Machine-learning estimates, not calculations

Q: What does estimated HSE06 give for the Ca-on-Si substitution immediately neighbouring the As-on-Si substitution in α-quartz SiO2 in P3221 (remark: shallow levels aren't counted)?
A: The ε(+1/0) above the valence band maximum is 1.57 eV.

Task: estimate the estimated HSE06 result for Na migration by the vacancy mechanism in InP in F-43m (zinc-blende, on In's site, paired with a vacancy of In, charge -5).
Answer: long-range migration barrier 1.8 eV

Q: What does ML-predicted HSE06 give for Na at a site normally held by In next to La on the In sublattice in bixbyite In2O3 in Ia-3 (remark: shallow levels aren't counted)?
A: The transition level above valence band (-1/-2) is 1.37 eV.

Q: What does surrogate r2SCAN give for Cr(i), q = +2 in ZnTe (zinc-blende)?
A: The hopping barrier for long-range diffusion is 0.67 eV.

Q: What does ML-HSE06 give for Li on Hf's site next to Zr on Hf's site in monoclinic HfO2 (remark: shallow levels aren't counted)?
A: The -1/-3 level relative to the VBM is 1.73 eV.

Q: What does surrogate HSE06 give for oxygen at a carbon site paired with a nickel atom at an interstitial site in 4H-SiC (remark: shallow levels aren't counted)?
A: The +1/0 level, VBM-referenced is 2.23 eV.

Task: estimate the surrogate HSE06 result for the nearest-neighbour configuration of substitutional B on the Al site and a single As atom replacing Al in α-Al2O3 in R-3c.
Answer: binding energy for As_Al(0) + B_Al(0) → As_Al–B_Al(0) 0.66 eV

Task: estimate the ML-estimated HSE06 result for an iron atom at an interstitial site next to a N_i interstitial in germanium.
Answer: complex binding energy, Fe_i(0) + N_i(0) → Fe_i–N_i(0) 1.15 eV

Q: What does ML-HSE06 give for the C_i defect and C substituting for Ga side by side in zinc-blende GaP?
A: The charge-conserving binding energy for C_Ga(+1) + C_i(0) → C_Ga–C_i(+1) is 2.09 eV.

Task: estimate the ML-predicted HSE06 result for an extra K atom between lattice sites and a single H interstitial side by side in alpha-GaN.
Answer: binding energy (positive if they attract) (Fermi level at the valence band's top) -0.13 eV

Q: What does ML-HSE06 give for the Na interstitial and Ni substituting for Zr side by side in monoclinic ZrO2 (remark: shallow levels aren't counted)?
A: The transition level above valence band (-1/-2) is 4.67 eV.

Task: estimate the surrogate HSE06 result for the Sn_Mo-Sn_Mo complex in 2H-MoS2 in P63/mmc.
Answer: binding energy for Sn_Mo(-2) + Sn_Mo(-1) → Sn_Mo–Sn_Mo(-3) -0.56 eV

Task: estimate the ML-estimated r2SCAN result for Co interstitial [+1] in SiGe in F-43m (ordered zinc-blende).
Answer: migration barrier 0.59 eV

Task: estimate the estimated HSE06 result for interstitial Be next to interstitial Mn in diamond cubic Si in Fd-3m (remark: shallow levels aren't counted).
Answer: +2/+1 level relative to the VBM 0.13 eV

Task: estimate the ML-estimated HSE06 result for the Mo_Ga-O_i complex in beta-Ga2O3.
Answer: binding energy (attraction positive) for Mo_Ga(+2) + O_i(0) → Mo_Ga–O_i(+2) 0.27 eV

Task: estimate the ML-estimated HSE06 result for Ca on Ga's site next to Y on Ga's site in InGaZnO4 in P2/m (an ordered alloy) (remark: shallow levels aren't counted).
Answer: transition level above valence band (0/-1) 0.61 eV

Task: estimate the surrogate HSE06 result for a complex of In on the Hf site and La at a Hf site in Hf0.5Zr0.5O2 in hafnia's polar orthorhombic form, with Hf and Zr in alternate (001) planes.
Answer: binding energy (Fermi level at the conduction band's bottom) -0.11 eV

Task: estimate the ML-predicted HSE06 result for the Cu_Ga-Mn_i pair in zinc-blende GaAs.
Answer: fixed-charge binding energy for Cu_Ga(-1) + Mn_i(+2) → Cu_Ga–Mn_i(+1) 1.31 eV

Task: estimate the estimated r2SCAN result for the interstitial N atom in the +3 charge state in GeO2 (rutile).
Answer: kinetic barrier to long-range diffusion 1.47 eV

Q: What does ML-estimated HSE06 give for a complex of an O vacancy and a C interstitial in hexagonal La2O3 (remark: shallow levels aren't counted)?
A: The +4/+2 level relative to the VBM is 2.59 eV.

Task: estimate the ML-estimated HSE06 result for substitutional Mn on the Al site and Sc occupying one Al site side by side in wurtzite AlN (remark: shallow levels aren't counted).
Answer: ε(+2/+1) − E_V 0.65 eV

Task: estimate the estimated r2SCAN result for diffusing Sn interstitials carrying total charge 0 in bulk 2H-WSe2.
Answer: long-range migration barrier 1.09 eV